Machine-learning estimates

ML-r2SCAN with HSE06 band edges predicts that a Sm substitutional on Cd (Sm_Cd) in ordered Mg₀.₅Cd₀.₅SiP₂ in #82 (remark: further charges may be stable; 4f levels left out) has a (+/0) donor level above the valence band of 2.0 eV.
ML-r2SCAN with HSE06 band edges predicts that a Hf₂Ga₃/Si (110) Schottky junction (remark: this method failed a lab check) has an n-type barrier height of 0.4 eV.
ML-r2SCAN+rVV10 gives Chevrel-phase Mo₆S₈Th an estimated bandgap energy of 0.8 eV.
ML-r2SCAN meta-GGA gives Ga₂LuSn in #63 a resistivity ρ at 300 K of 20 micro-ohm cm.